Approximate values: calculated results with some random noise added.

Approximate r2SCAN+rVV10 with HSE06 band edges predicts the electron barrier from the lower sheet into the upper for a vertical ZrS2/SnSe heterostructure of monolayers (remark: unreliable, as it has next to no gap) to be -1.82 eV.
The approximate r2SCAN (VASP, on a learned potential's structure, cutoff ev: 450, mesh ang: 32, semicore: True) functional places the segregation energy per defect for a (10-14) GB in Ru with S inserted in interstice 1 at -2.85 eV.
For Ga on Si's site next to interstitial Li in α-quartz SiO2 (P3221) (remark: Ga_Si–Li_i(-2) can rearrange into a lower defect; the host may rearrange around Ga_Si–Li_i(-2); some electrons of Ga_Si–Li_i(-2) may be the host's own; Ga_Si–Li_i can rearrange into a lower defect), the approximate HSE06 hybrid DFT metastable transition level above valence band (-1/-2) is 7.1 eV.
We consider Cd_Al or Cd_Ga at the Al0.25Ga0.75As/GaAs(001) interface (0.78×10¹⁴ cm⁻²), for which the approximate r2SCAN meta-GGA segregation energy (from the interior of Al0.25Ga0.75As) is about 0.0 eV.
In this work, the valence offset (film less substrate) for an orthorhombic BeO2H2(001)/cubic Na3OCl(100) stack at the approximate r2SCAN+rVV10 with HSE06 band edges level is -2.7 eV.
For the shift of the electron barrier of B for Si in the film (site 10, with 4 Ti and 4 Si as neighbours) at a contact of amorphous Ti0.33Si0.67 on Si, sample 3, approximate r2SCAN (VASP, relaxed) yields -0.1 eV.
Note on a Σ7(111) twist GB in iridium containing substitutional chlorine at the expanded site: segregation energy per defect with approximate r2SCAN meta-GGA is -1.4 eV.
Method: approximate PBE0; property: binding energy (positive if they attract) (F_O(+1) + La_Zr(-1) → F_O–La_Zr(0)); structure: the complex formed by F substituting for O and La substituting for Zr (FO–LaZr) in monoclinic HfZrO4 (Pc, No. 7, ordered alloy structure); value: about 0.38 eV.
In the case of the Mo host with Zn solute at T = 500 K, the free energy of segregation to grain boundaries from approximate r2SCAN meta-GGA is about -0.80 eV.
Next is Al on Mg's site next to Sc on Mg's site in MgO (Fm-3m), where approximate HSE06 hybrid DFT puts the binding energy (positive if they attract) (Fermi level at mid-gap) at -0.3 eV.
When the complex formed by C substituting for N and a N monovacancy (CN–VN) in cubic BN (remark: C_N–v_N can rearrange into a lower defect; v_N can rearrange into a lower defect) is treated with approximate HSE06 hybrid DFT, the binding energy (positive if they attract) (between neutral defects) is about 4.17 eV.
In approximate r2SCAN meta-GGA, the lowest energy found relative to the nearest pair (charge +2, 4.0 Å apart) associated with F on O's site next to Ge on Y's site in cubic Y2O3 (Ia-3) is 0.5 eV.
Approximate r2SCAN+rVV10 with HSE06 band edges valence offset (film less substrate) for a cubic CaF2(110)/orthorhombic Ag2GeO3(001) stack: -4.1 eV.
